Machine-learning estimates

[ML-DFT-r2SCAN] amorphous SiO2/HfO2 with a mixed-oxide dipole layer (75% Ga, 25% V) (remark: a learned potential made the glass; this method failed a lab check; the HfO2 is largely crystalline): gate threshold voltage shift = 0.076 V
[ML-r²SCAN+rVV10] CeIn2(NH3)10Cl10 in C2/m: m_h = 6.7 m₀